Properties predicted by machine learning for known or invented materials.

Compound, Method, Remark, Result
amorphous C66Ir26Si8 oxide, ML-r²SCAN+rVV10, a learned potential made the glass, gravimetric density 4.27 g cm⁻³
Nb₃Se₄ on top of AlGaAs₂ (001), ML-r2SCAN, -, interface energy E_int 0.82 J m-2